Within ML-r2SCAN+rVV10, the trigonal Ti6O (10-11)/cuprite Cu2O (110) interface (remark: this method failed a lab check) is found to have an ideal work of separation (W_sep) of 5.13 J/m^2.